Within ML-r2SCAN, tetragonal Lu3Ag2AuO12 (space group P41212, tetragonal) is found to have an ε_∞ of 7.0.
Within ML-HSE06, on the structure from r2SCAN, tetragonal YAu3O6 (space group I41/a, tetragonal) is found to have a high-frequency dielectric constant (HSE06) of 5.8.